Surrogate-model predictions for known or invented materials.

ML-r²SCAN run on Cu1 Nb6 Pt1 in Pm-3, #200 finished: volume per atom = 17 Å^3/atom
ML-r²SCAN run on Co1 Mo4 Rh3 in Pmm2, #25 finished: total DOS at the Fermi energy = 0.7 per eV per atom